Estimates, from a fitted model

Columns: ML-estimated electrical resistivity [μΩ·cm]; ML-estimated melting point [K]; ML-estimated shear modulus [GPa]; ML-estimated volume modulus [GPa]
Al6 As1 V6 | 90 1700 90 146
B10 Er5 Si1 Y2 | 65 2100 102 134
LuInPd2 | 25 1800 39.4 118
As1 La2 | 220 2000 33.2 62
Cs3 Lu12 Ni4 Sn2 | 120 1200 19.3 37.6
Ca0.92Ti0.08Bi3 | 78 820 13.9 43.5
CaCo2B2C | 36 1700 81 160
W0.99Ru0.01 | 7.8 3500 160 314